β-Al0.75Ga1.25O3/β-Al1.5In0.25Ga0.25O3 heterojunction, strained to β-Al0.5In0.25Ga1.25O3 (−201)
functional: an ML model of a dielectric-dependent hybrid+SOC
remark: this method failed a lab check
conduction band offset ΔEc (positive if lower in the first layer): 0.45 eV

trigonal Bi2 Zr1 [P-3m1], (0001) face
functional: ML-r²SCAN+D4
E_surf: 0.17 J/m2

monoclinic Ce1 F6 K3 [C2/c]
functional: ML-HSE06
predicted Eg: 3.91 eV

In0.4375Al0.5625As0.8125P0.1875/InAs0.875P0.125 heterojunction, strained to InP (001)
functional: ML-HSE06+SOC
remark: this method failed a lab check
valence band offset ΔEv (positive if lower in the second layer): -0.40 eV

tetragonal Pd1 Sc2 Zr1 [P4/mmm], (113) face
functional: ML-r²SCAN
E_surf: 1.46 J/m2

tetragonal Fe5 Ir2 Mn1 [P4/mmm]
functional: ML-r²SCAN
ΔEf: -0.13 eV/atom

Ca2Ni3IrSn4 [P-4m2]
functional: ML-r²SCAN
plasma frequency: 4.20 eV

In0.375Ga0.625As0.0625Sb0.9375/InP heterojunction, strained to InP (110)
functional: ML-HSE06+SOC
remark: this method failed a lab check
valence band offset ΔEv (positive if lower in the second layer): 1.43 eV

tetragonal Al2 Cd1 Te4 [I-4]
functional: ML-r²SCANh
high-frequency dielectric constant ε∞: 6.84

a-Fe72Ni17Nb11
functional: ML-r²SCAN
remark: a learned potential made the glass
mass per unit volume: 8.04 g cm⁻³

orthorhombic Al4 As2 Ba1 Ni7 Pt2 [Pmmn]
functional: ML-r²SCAN
bulk elastic modulus: 110 GPa

tetragonal Mg [I4/mmm], dilute limit of Co doping
functional: ML-r²SCAN
ΔH_sol (elemental solute reference): 0.78 eV

monoclinic Au3 H5 Rb10 Zn2 [P2_1/c]
functional: ML-r²SCAN
bulk elastic modulus: 11.4 GPa

monoclinic Au2 In3 Se2 [C2/m], (101) face
functional: ML-r²SCAN+rVV10
E_vac − EF: 4.38 eV

LiPO4·2H2O [C2/c], (40-1) surface
functional: ML-r²SCAN+rVV10
IP: 7.45 eV

orthorhombic In4 Zr5 [Pmm2], (011) face
functional: ML-r²SCAN
E_vac − EF: 4.06 eV